compound & symmetry & method & lowest plasmon energy ħω_pl [eV] \\
\hline
BaInBi$_{3}$ & Pmn2$_{1}$, #31 & ML-r2SCAN+rVV10 & 10.7 \\
Rh6InAl4Sn & Amm2 & ML-r²SCAN & 18.8 \\